Estimates for ideal, clean interfaces

| Crystal | Method | Work of separation [J/m²] |
|---|---|---|
| cubic Ca(111)/α2-Ti$_3$Al(0001) | estimated r²SCAN+rVV10 | 2.2 |